Machine-learning estimates, not calculations

Within surrogate r²SCAN+rVV10, R-3m Bi4Se3(0001) on P63mc MoN(11-20) is found to have a work per unit area to separate the interface into two free surfaces of 1.74 J/m^2. palladium diarsenide (111) (Pa3̄) on a copper dialuminide (110) (I4/mcm) substrate was studied in surrogate r²SCAN+rVV10, where its work per unit area to separate the interface into two free surfaces equals 2.44 J/m^2. P42/mnm V8N(100) on I4/mcm BaTe2(100) was studied in surrogate r²SCAN+rVV10 (remark: this method failed a lab check: work of separation), where its work per unit area to separate the interface into two free surfaces equals 2.53 J/m^2. molybdenum monocarbide (112̄0) (P6̄m2) on a niobium-tin (111) (Pm3̄n) substrate was studied in surrogate r²SCAN+rVV10, where its work per unit area to separate the interface into two free surfaces equals 4.09 J/m^2.